Properties predicted by machine learning (not simulated directly):

## SrSc12O19 (10-10) surface (P6_3mc)
ML-DFT (r2SCAN) results
ionisation energy: 5.69 eV